amorphous Lu2S3 on Ge; ML-r2SCAN with hybrid band edges (remark: a learned potential made the glass; this method failed a lab check); conduction band discontinuity (Lu2S3 relative to Ge) 1.88 eV
Hf0.6La0.4O1.54N0.17 in contact with SiGe; ML-r2SCAN with hybrid band edges (remark: a learned potential made the glass; this method failed a lab check); conduction band discontinuity (Hf0.6La0.4O1.54N0.17 relative to SiGe) 2.01 eV
B0.6Ti0.4O1.7 in contact with SiGe; ML-r2SCAN with hybrid band edges (remark: a learned potential made the glass; this method failed a lab check); conduction band discontinuity (B0.6Ti0.4O1.7 relative to SiGe) 1.20 eV
Al0.5Ge0.5O1.27N0.32 in contact with 4H-SiC; ML-r2SCAN with hybrid band edges (remark: a learned potential made the glass; this method failed a lab check); conduction band discontinuity (Al0.5Ge0.5O1.27N0.32 relative to 4H-SiC) 0.09 eV
amorphous Y0.9Al0.1O1.29N0.14 on SiGe; ML-r2SCAN with hybrid band edges (remark: a learned potential made the glass; this method failed a lab check); conduction band discontinuity (Y0.9Al0.1O1.29N0.14 relative to SiGe) 1.84 eV
amorphous Dy0.9Sn0.1O1.55 on monolayer WS2; ML-r2SCAN with hybrid band edges (remark: a learned potential made the glass; this method failed a lab check; 4f levels left out); conduction band discontinuity (Dy0.9Sn0.1O1.55 relative to WS2) 2.57 eV
amorphous Hf0.6P0.4O2.2 on 4H-SiC; ML-r2SCAN with hybrid band edges (remark: a learned potential made the glass; this method failed a lab check); conduction band discontinuity (Hf0.6P0.4O2.2 relative to 4H-SiC) 2.17 eV
Ta2Zr2O9 in contact with GaN; ML-r2SCAN with hybrid band edges (remark: a learned potential made the glass; this method failed a lab check); conduction band discontinuity (Ta2Zr2O9 relative to GaN) 1.32 eV